Estimates, from a fitted model

For each compound: ML-estimated lattice parameter a [Å]; ML-estimated hardness [HV]; ML-estimated Debye temperature θ_D [K]; ML-estimated highest phonon frequency [cm⁻¹]
DyMgO (P63/mmc): 3.843 469 402 419
cubic Sn<sub>2</sub>Ge<sub>3</sub>P<sub>6</sub>Au<sub>3</sub> (I-43m): 9.72 436 249 399
cubic La<sub>4</sub>GeRu (F-43m): 12.95 294 172 198
cubic Pt<sub>20</sub>Ca<sub>3</sub>Ge<sub>6</sub> (Fm-3m): 8.14 458 225 252
cubic Ho<sub>3.13</sub>Mg<sub>1.87</sub>Rh (F-43m): 12.80 289 211 248
trigonal LiNS<sub>2</sub>O<sub>8</sub> (P-3m1): 6.65 179 316 1641
trigonal Cr<sub>0.01</sub>Si<sub>0.99</sub>S<sub>2</sub> (P-3m1): 4.185 251 276 604
rhombohedral RbB<sub>4</sub>H<sub>3</sub>O<sub>8</sub> (R-3): 9.83 337 364 2803
tetragonal Lu<sub>0.32</sub>Nd<sub>0.68</sub>VO<sub>4</sub> (I4<sub>1</sub>/amd): 7.33 620 395 895
cubic Ir<sub>4</sub>Bi<sub>12</sub>Sr (Im-3): 9.43 257 146 158
tetragonal Lu<sub>4</sub>Si<sub>2</sub>S<sub>3</sub>O<sub>7</sub> (I4<sub>1</sub>/amd): 9.88 822 379 899
RbPdC2 (P42/mmc): 4.923 286 207 2186
tetragonal Li<sub>2</sub>Sb<sub>2</sub>Sn<sub>2</sub>O (I4/mmm): 4.516 223 201 475
cubic Bi<sub>0.08</sub>La<sub>0.92</sub>H<sub>2.9</sub> (Fm-3m): 6.79 421 352 1557
cubic GaZn<sub>2</sub>Tb (Fm-3m): 6.37 351 314 200
cubic MgLi<sub>3</sub>C<sub>2</sub>BrO<sub>6</sub> (Fd-3m): 10.65 244 440 1606
hexagonal Y<sub>0.59</sub>Lu<sub>0.41</sub>MnO<sub>3</sub> (P6<sub>3</sub>cm): 6.156 1366 477 709
cubic Ni<sub>0.79</sub>Zn<sub>0.21</sub> (Fm-3m): 3.875 213 411 282
CeNbSn (P63/mmc): 5.361 387 216 209
hexagonal Fe<sub>2.95</sub>Mn<sub>0.03</sub>Sn (P6<sub>3</sub>/mmc): 5.537 381 320 273
tetragonal Sb<sub>3</sub>S<sub>3</sub>O<sub>2</sub> (I4/mmm): 4.954 149 224 587
cubic Ni<sub>3</sub>Al<sub>4</sub>YO<sub>12</sub> (Im-3): 7.71 2019 741 759
trigonal Sr<sub>3</sub>B<sub>8</sub>P<sub>6</sub>O<sub>6</sub> (P-3): 4.972 990 449 1360
cubic Ca<sub>0.5</sub>La<sub>0.5</sub>B<sub>6</sub> (Pm-3m): 6.47 3088 886 1160